# Properties predicted by machine learning for possibly hypothetical materials

Formula; Space group; Functional; Remark; Result
amorphous Y54Si23Ge23 oxide; -; ML-r2SCAN+rVV10; a learned potential made the glass; elastic modulus (E) 96 GPa
Fm-3m Au(111) on I41/amd BaCu2O2(001); -; ML-r2SCAN+rVV10 with HSE06 band edges; this method failed a lab check; Schottky barrier to the conduction band 1.73 eV
WCrO2Cl4; C2/m; ML-HSE06 hybrid DFT; -; estimated VBM–CBM gap 1.70 eV
BeIn2SiP4; I-42m; ML-r2SCAN meta-GGA; -; rigidity modulus 47.4 GPa
Ru4CrTa5; P4/mmm; ML-r2SCAN meta-GGA; -; rigidity modulus 95 GPa
a-SiO2-P2O5-La2O3-ZrO2 (17.7 mol% P2O5, 16.5 mol% ZrO2 and 8.9 mol% La2O3, balance SiO2); -; ML-r2SCAN with HSE06's shift; "a learned potential made the glass; this method failed a lab check"; estimated Tauc optical gap 6.15 eV
a-Si0.71B0.29O1.11N0.5; -; ML-r2SCAN+rVV10; a learned potential made the glass; energy of formation ΔE_f -2.19 eV/atom
MnTi6Ge; P-62m; ML-r2SCAN meta-GGA; -; bulk modulus B_0 114 GPa